melt-quenched amorphous indium zinc tin oxide (Zn/(In+Zn+Sn) = 0.41, Sn/(In+Zn+Sn) = 0.13); ML-r2SCAN (remark: a learned potential made the glass); static relative permittivity 15
triclinic NiMn3O8·4H2O (P-1, No. 2); ML-r2SCAN; static dielectric constant κ 9
amorphous La42Ga38Y20 oxide; an ML model of a learned potential; volumetric mass density 5.3 g/cc
monolayer Bi2Te3 on Pd(111); ML-r2SCAN+rVV10; work of separation without relaxation 1.9 J m-2
rhombohedral Na3NiRh3O8 (R-3m, No. 166); ML-r2SCAN+U; formation energy -1.3 eV/atom
Pd(001) on NbB(111) (CrB structure); ML-r2SCAN+rVV10 (remark: this method failed a lab check); ideal work of separation 4.6 J m-2
K3La3Ti2PoPt3O15 (C2/m); ML-r2SCAN; static dielectric constant κ 27
C2ScAl (Immm), (011) surface; ML-r2SCAN; workfunction 3.4 eV